Estimates for ideal, clean interfaces

When a Pd(001)/Al2O3(100) (β-gallia type) stack is calculated with surrogate r2SCAN+rVV10 (remark: this method failed a lab check: a work of adhesion's change between two substrates), the work of separation is 0.82 J/m².
We ran surrogate r2SCAN+rVV10 on the tetragonal Sr2TiO4(001)/cubic AlAs(110) interface and found that its work of separation is 1.12 J/m².
We ran surrogate r2SCAN+rVV10 on P-31c Ti3O(0001) on P63/mmc AuSn(0001) and found that its work of separation is 3.62 J/m².
We ran surrogate r2SCAN+rVV10 on the hexagonal Mo2GaC(0001)/orthorhombic BaPd(010) interface and found that its work of separation is 1.96 J/m².
When the tetragonal WB(001)/cubic YPd3(110) interface is calculated with surrogate r2SCAN+rVV10, the work of separation is 3.43 J/m².
We ran surrogate r2SCAN+rVV10 on the half-Heusler NbFeSb(110)/cubic ZnFe2O4(100) interface and found that its work of separation is 2.56 J/m².
We ran surrogate r2SCAN+rVV10 on a Pd(111)/Si-ended 312 MAX-structured Ti3SiC2(0001) stack (remark: this method has passed no lab check, and failed one on pairs that react) and found that its work of separation is 4.72 J/m².
We ran surrogate r2SCAN+rVV10 on the tetragonal MnGa(001)/cubic MgSe(100) interface (remark: this method failed a lab check: work of separation) and found that its work of separation is 1.38 J/m².
We ran surrogate r2SCAN+rVV10 on the cubic ZrO2(110)/orthorhombic SrCaGe(100) interface and found that its work of separation is 1.31 J/m².
When the hexagonal Ni3N(10-11)/fcc Pb(110) interface is calculated with surrogate r2SCAN+rVV10, the work of separation is 2.65 J/m².
We ran surrogate r2SCAN+rVV10 on Pm-3m Ni3Si(100) on I4/mmm BaO2(001) (remark: this method failed a lab check: work of separation) and found that its work of separation is 3.49 J/m².
We ran surrogate r2SCAN+rVV10 on the α-Al(111)/cubic LuRh2(111) interface and found that its work of separation is 4.32 J/m².
When a CoAl(110)/B-type pentoxide-structured Nb2O5(110) stack is calculated with surrogate r2SCAN+rVV10 (remark: this method failed a lab check: a work of adhesion's change between two substrates), the work of separation is 1.24 J/m².
When the trigonal IrGe4(10-11)/cubic CaTe(100) interface is calculated with surrogate r2SCAN+rVV10 (remark: this method failed a lab check: work of separation), the work of separation is 0.78 J/m².
We ran surrogate r2SCAN+rVV10 on the monoclinic Ni3Sn4(001)/cubic FeRh(100) interface and found that its work of separation is 3.27 J/m².
We ran surrogate r2SCAN+rVV10 on I4/mcm Ir3Si(001) on I41/a SrMoO4(001) (remark: this method failed a lab check: work of separation) and found that its work of separation is 1.19 J/m².